ZrSnSiO6 in #14 by ML-hybrid DFT (HSE06) -> predicted band gap 5.0 eV
K4AgCl5 in #71 by an ML model of an optimally tuned hybrid with spin-orbit coupling -> predicted band gap 6.5 eV